formula	symmetry	system	functional	remark	result
AlₓGa₁₋ₓN (x = 0.625)/InₓAl₁₋ₓN (x = 0.125) (substrate: Al₀.₂₅Ga₀.₇₅N(101̄0))	-	-	ML-HSE06 + spin-orbit coupling	this method failed a lab check	VBO (Al₀.₆₂₅Ga₀.₃₇₅N − In₀.₁₂₅Al₀.₈₇₅N) 0.06 eV
NaTaO₃/PbZrₓSn₁₋ₓO₃ (x = 0.75) (substrate: NaTaO₃(001))	-	-	an ML model of a dielectric-dependent hybrid + spin-orbit coupling	this method failed a lab check	CBO (PbZr₀.₇₅Sn₀.₂₅O₃ − NaTaO₃) -0.26 eV
36.1Ta₂O₅–25.9HfO₂–21.8SnO₂–16.3ZrO₂ glass (mol%)	-	-	ML-r2SCAN+rVV10	a learned potential made the glass	Young's modulus (Y) 111 GPa
cobalt silver telluride (Co₂AgTe)	Pm, #6	-	ML-HSE06	-	predicted band-gap energy 0.00 eV
Al₀.₁₂₅Ga₀.₈₇₅As₀.₀₆₂₅P₀.₉₃₇₅/InₓAl₁₋ₓP (x = 0.25) (substrate: GaP(001))	-	-	ML-HSE06 + spin-orbit coupling	this method failed a lab check	CBO (In₀.₂₅Al₀.₇₅P − Al₀.₁₂₅Ga₀.₈₇₅As₀.₀₆₂₅P₀.₉₃₇₅) -0.44 eV
amorphous Zn38Si32Ge21W9 oxide	-	-	ML-r2SCAN with HSE06's shift	a learned potential made the glass; this method failed a lab check	predicted optical gap E_opt from Tauc extrapolation 4.47 eV
Ca6Y3Re5RuPt4	Amm2	-	ML-r2SCAN	-	predicted band-gap energy 0.00 eV
C₅H₇Cl₃Ge₂O	P2₁/c, #14	-	ML-r2SCAN+rVV10	-	electron band mass 2.72 m₀
amorphous Ta50Si27Hf23 oxide	-	-	ML-r2SCAN	a learned potential made the glass	DC dielectric constant 12.3
P42/mnm TiO2(101) on P21/c As2S3(010)	-	-	ML-r2SCAN+rVV10	this method failed a lab check	ideal work of separation (W_sep) 0.41 J/m^2
orthorhombic Cu₂ZnSiS₄ (010)/rhombohedral LaCuO₂ (011̄2) stack	-	-	ML-r2SCAN+rVV10 with HSE06 band edges	-	VBO (Cu₂ZnSiS₄ − LaCuO₂) 0.59 eV
Ge₁₂Te₂SeO₉	P1, #1	-	ML-r2SCAN+rVV10	-	average linear thermal expansivity at T = 300 K 11.1 ppm/K
Ru₂AsO₆	P2₁2₁2, #18	-	ML-r2SCAN+rVV10	-	heat of formation -1.20 eV/atom
thallium manganese fluoride (Tl₃Mn₂F₇)	I4/mmm, #139	-	ML-r2SCAN+U	without LO-TO splitting	highest-frequency Γ mode without LO–TO splitting 409 cm^-1
titanium sulfide (TiS)	P6̄m2, #187	(112̄2) facet	ML-r2SCAN+rVV10	-	surface energy γ 1.92 J/m^2
intermetallic Ti₉ZnIn₂(001) slab	P4/mmm, #123	-	ML-r2SCAN	-	E_vac − E_F 3.99 eV